ML-DFT (r2SCAN) gives HfGeBr₄Cl₂ (No. 1) a modulus of rigidity (G) of 4.26 GPa. ML-DFT (r2SCAN) gives Mn₂TiSe₄ (No. 65) an estimated bandgap of 0.05 eV. ML-DFT (r2SCAN) predicts that a (201)-oriented W₁₅RuB₁₆ surface (No. 5) has an electron work function of 4.80 eV. ML-r2SCAN+rVV10 predicts that a dilute Y dopant in C (No. 194) has an enthalpy of dissolution of the solute from its elemental form of 6.16 eV.